Crystal & Symmetry & Case & Functional & Result \\
\hline
MgHgBe2Se4 & P21/c & carriers: holes & ML-HSE06 with spin-orbit coupling where it matters, averaged at 300 K, over all directions & average hole effective mass (HSE06) 0.84 m_0 \\
orthorhombic Pd3AuK & Cmcm, #63 & (110)-oriented surface & an ML model of the study of adsorption in HSE06+D4 (starting from r2SCAN's structures) & H adsorption energy (HSE06+D4) -0.79 eV \\